Machine-learning estimates, not calculations

Task: estimate the estimated r2SCAN+rVV10 result for ZrCoBi (110) (F-43m)/GeSe (100) (Pnma).
Answer: work of separation 1.2 J/m²

Q: What does estimated r2SCAN+rVV10 give for PaAs2 (001) (P4/nmm)/La2O3 (0001) (P-3m1) (remark: this method failed a lab check: work of separation)?
A: The work of separation is 1.5 J/m².

Q: What does estimated r2SCAN+rVV10 give for P-6m2 WC(10-10) on Pm-3m LiTl(110)?
A: The work of separation is 2 J/m².

Q: What does estimated r2SCAN+rVV10 give for TbHg (110) (Pm-3m)/V2C (110) (Pbcn)?
A: The work of separation is 3.4 J/m².

Task: estimate the estimated r2SCAN+rVV10 result for CrB (010) (Cmcm)/Hf2Si (001) (I4/mcm).
Answer: work of separation 5.6 J/m²

Task: estimate the estimated r2SCAN+rVV10 result for CdCN2 (01-12) (R-3m)/BiOF (001) (P4/nmm).
Answer: work of separation 0.5 J/m²

Task: estimate the estimated r2SCAN+rVV10 result for TiC (100) (Fm-3m)/Sb2Te2Se (0001) (R-3m) (remark: this method failed a lab check: work of separation).
Answer: work of separation 0.4 J/m²

Task: estimate the estimated r2SCAN+rVV10 result for Fm-3m RbCl(110) on R-3m NaLuS2(10-14).
Answer: work of separation 0.4 J/m²